# Predictions of a model fitted to DFT (not first-principles results)

SnO2-Ga2O3-In2O3 glass (molar ratio 74.2:18.9:6.9) by ML-r2SCAN+rVV10 (remark: a learned potential made the glass) => formation energy -1.81 eV/atom
a-Ge54Se31Sb15 by ML-r2SCAN+rVV10 (remark: a learned potential made the glass) => formation energy 0.01 eV/atom
a-Nb91H5Si4 (2.998 g/cm3) by ML-r2SCAN+rVV10 (remark: a learned potential made the glass) => formation energy 0.31 eV/atom
a-Te42Si32S26 by ML-r2SCAN+rVV10 (remark: a learned potential made the glass) => formation energy -0.22 eV/atom
a-O51Hf49 (1.704 g/cm3) by ML-r2SCAN+rVV10 (remark: a learned potential made the glass) => formation energy -2.55 eV/atom
a-Hf0.55Si0.35Al0.1O0.63N0.88 by ML-r2SCAN+rVV10 (remark: a learned potential made the glass) => formation energy -2.23 eV/atom
amorphous K13Se55Te32 by ML-r2SCAN+rVV10 (remark: a learned potential made the glass) => formation energy -0.08 eV/atom
a-ZrO2-HfO2-Ta2O5 (molar ratio 56.7:40.2:3.1) by ML-r2SCAN+rVV10 (remark: a learned potential made the glass) => formation energy -3.65 eV/atom
a-Si0.91Sr0.09O1.51N0.27 by ML-r2SCAN+rVV10 (remark: a learned potential made the glass) => formation energy -2.66 eV/atom
a-B74Si17O9 (1.914 g/cm3) by ML-r2SCAN+rVV10 (remark: a learned potential made the glass) => formation energy 0.02 eV/atom
amorphous Zr51Ti41W8 by ML-r2SCAN meta-GGA (remark: a learned potential made the glass) => formation energy 0.17 eV/atom
a-Sn60Sb26As9S5 by ML-r2SCAN+rVV10 (remark: a learned potential made the glass) => formation energy 0.07 eV/atom